Rough figures, taken from calculations and perturbed at random

4H-carborundum, pair made of P incorporated on the Si sublattice and Cl incorporated on the C sublattice / approximate HSE / (2+/+) defect level above the top of the valence band 2.7 eV
β-gallium sesquioxide (C2/m), pair made of the O self-interstitial and S incorporated on the O sublattice / approximate HSE (remark: S_O–O_i(+4) can rearrange into a lower defect; S_O–O_i(+4) may not be converged; S_O–O_i(+2) has rearranged away from the named sites; the host may rearrange around S_O–O_i(+4)) / (4+/2+) defect level above the top of the valence band 0.03 eV
hexagonal gallium mononitride, pair made of Sc incorporated on the Ga sublattice and B incorporated on the Ga sublattice / approximate HSE / (+/0) defect level above the top of the valence band 0.44 eV
m-zirconium(IV) oxide, pair made of N incorporated on the O sublattice and Ge incorporated on the Zr sublattice / approximate HSE / (3+/+) defect level above the top of the valence band 2.4 eV
α-quartz SiO2 (P3221), S on O's site next to interstitial H / approximate HSE / (+/−) defect level above the top of the valence band 5.26 eV
monoclinic HfO2 (P21/c), Sc on Hf's site next to W on Hf's site / approximate HSE / (0/−) defect level above the top of the valence band 4.13 eV
cubic gallium(III) antimonide, pair made of a Ga-site vacancy and Zn incorporated on the Ga sublattice / approximate HSE / (3−/4−) defect level above the top of the valence band 0.3 eV
bixbyite In2O3 (Ia-3), Zn on In's site / approximate HSE (remark: the host may rearrange around Zn_In(+1)) / (+/0) defect level above the top of the valence band 0.84 eV
alpha-Al2O3 (R-3c), Cl on O's site next to N on O's site / approximate HSE / (2+/+) defect level above the top of the valence band 1.74 eV
HfZrO4 (Pc), Al on Hf's site next to La on Hf's site, an ordered alloy / approximate HSE (remark: the host may rearrange around Al_Hf–La_Hf(+2); the host may rearrange around Al_Hf–La_Hf(+1)) / (2+/+) defect level above the top of the valence band 0.49 eV
diamond cubic Si (Fd-3m), Se on Si's site next to interstitial O / approximate HSE / (2+/+) defect level above the top of the valence band 0.88 eV
wurtzite ZnO (P63mc), Cu on Zn's site next to Ga on Zn's site / approximate HSE / (+/0) defect level above the top of the valence band 2.01 eV
cassiterite (tin(IV) oxide), pair made of Zn incorporated on the Sn sublattice and In incorporated on the Sn sublattice / approximate HSE (remark: the host may rearrange around In_Sn–Zn_Sn(-1)) / (−/2−) defect level above the top of the valence band 1.34 eV
cubic diamond (carbon), pair made of a substitutional Sn atom and a substitutional Si atom / approximate HSE / (2+/+) defect level above the top of the valence band 0.86 eV
anatase titanium(IV) oxide, pair made of a H interstitial and N incorporated on the O sublattice / approximate HSE (remark: the host may rearrange around N_O–H_i(+8); N_O–H_i(+8) may not be converged; N_O–H_i(+6) may not be converged) / (8+/6+) defect level above the top of the valence band 1.7 eV
rhombohedral perovskite lanthanum aluminium oxide, pair made of a H interstitial and Ca incorporated on the La sublattice / approximate HSE / (0/2−) defect level above the top of the valence band 4.63 eV
α-quartz germanium(IV) oxide, pair made of F incorporated on the O sublattice and Al incorporated on the Ge sublattice / approximate HSE (remark: Al_Ge–F_O(-2) is lower with its parts further apart) / (0/2−) defect level above the top of the valence band 5.69 eV
2H-tungsten(IV) sulfide (P6<sub>3</sub>/mmc), pair made of Re incorporated on the W sublattice and C incorporated on the S sublattice / approximate HSE (remark: at or just beyond a band edge in HSE06) / (+/0) defect level above the top of the valence band -0.34 eV
wurtzite aluminium nitride, pair made of a N-site vacancy and Ga incorporated on the Al sublattice / approximate HSE / (−/2−) defect level above the top of the valence band 4.96 eV
ZB gallium monoarsenide, pair made of Te incorporated on the As sublattice and a Ga antisite on the As site / approximate HSE / (0/−) defect level above the top of the valence band 0.45 eV
rock-salt magnesium monoxide, pair made of Li incorporated on the Mg sublattice and B incorporated on the Mg sublattice / approximate HSE / (+/0) defect level above the top of the valence band 0.25 eV
zinc-blende SiGe, pair made of a Si-site vacancy and P incorporated on the Si sublattice, alloy with ordered site occupancy / approximate HSE (remark: P_Si–v_Si(-1) can rearrange into a lower defect; P_Si–v_Si can rearrange into a lower defect) / (0/−) defect level above the top of the valence band 0.27 eV
cubic yttrium sesquioxide, yttrium–oxygen divacancy / approximate HSE / (−/2−) defect level above the top of the valence band 4.53 eV
ZrSiO<sub>4</sub> (zirconium(IV) silicate) (I4<sub>1</sub>/amd), pair made of P incorporated on the Si sublattice and Al incorporated on the Si sublattice / approximate HSE / (0/2−) defect level above the top of the valence band 5.57 eV